| formula | space group | method | electronic dielectric constant |
|---|---|---|---|
| Sr2LaRuO6 | #14 | ML-r2SCAN and HSE06 | 4.75 |